Estimated by a model fitted to DFT

ML-r2SCAN+rVV10 predicts that the Ta₂N(101̄0) [P3̄1m]/ZrGe(010) [Pnma] interface has a W_sep of 3.6 J m-2.

ML-r2SCAN+rVV10 gives the PtTe₂(0001) [P3̄m1]/RbSmS₂(112̄0) [R3̄m] interface (remark: this method failed a lab check: work of separation) a W_sep of 0.4 J m-2.